Surrogate-model predictions

diamond cubic silicon, B–N defect pair (B_Si–N_i) | ML-hybrid DFT (HSE06) | binding energy (positive if they attract) (Fermi level at the valence band's top): 1.24 eV
germanium-I, B–Cu defect pair (B_Ge–Cu_Ge) | ML-predicted hybrid DFT (HSE06) | binding energy (positive if they attract) (between neutral defects): -0.07 eV
monoclinic zirconium dioxide, B–vacancy defect pair (B_Zr–V_Zr) | ML-hybrid DFT (HSE06) | binding energy (positive if they attract) (between neutral defects): 1.16 eV
zinc-blende AlAs (space group F-43m), C on As's site next to interstitial F | ML-estimated hybrid DFT (HSE06) | binding energy (positive if they attract) (C_As(-1) + F_i(-1) → C_As–F_i(-2)): -0.38 eV
beta-Ga2O3 (space group C2/m), O on Ga's site next to Zn on Ga's site | ML-predicted hybrid DFT (HSE06) | binding energy (positive if they attract) (O_Ga(+2) + Zn_Ga(-1) → O_Ga–Zn_Ga(+1)): 1.2 eV
4H-silicon carbide, Be–Cl defect pair (Be_C–Cl_C) | ML-estimated hybrid DFT (HSE06) | binding energy (positive if they attract) (Be_C(-2) + Cl_C(+2) → Be_C–Cl_C(0)): 2.23 eV
A-type lanthana, Mn–Zr defect pair (Mn_La–Zr_La) | ML-estimated hybrid DFT (HSE06) | binding energy (positive if they attract) (between neutral defects): 2.66 eV
monoclinic hafnia, Mg–Te defect pair (Mg_Hf–Te_O) | ML-predicted hybrid DFT (HSE06) | binding energy (positive if they attract) (Fermi level at the host's own trapped hole's level): 2.56 eV
monoclinic InGaZnO4 (IGZO) (space group P2/m), Cd–Y defect pair (Cd_In–Y_Ga), long-range-ordered alloy | surrogate hybrid DFT (HSE06) | binding energy (positive if they attract) (Cd_In(+1) + Y_Ga(0) → Cd_In–Y_Ga(+1)): 0.18 eV
cubic Cu2O (copper(I) oxide) (space group Pn-3m), S–Te defect pair (S_O–Te_O) | ML-predicted hybrid DFT (HSE06) | binding energy (positive if they attract) (between neutral defects): 0.06 eV
wurtzite gallium(III) nitride, C–O defect pair (C_Ga–O_i) | ML-hybrid DFT (HSE06) | binding energy (positive if they attract) (C_Ga(+1) + O_i(0) → C_Ga–O_i(+1)): 1.42 eV
alpha-quartz germania, Al–Ta defect pair (Al_Ge–Ta_Ge) | estimated hybrid DFT (HSE06) | binding energy (positive if they attract) (Al_Ge(-1) + Ta_Ge(+1) → Al_Ge–Ta_Ge(0)): 0.88 eV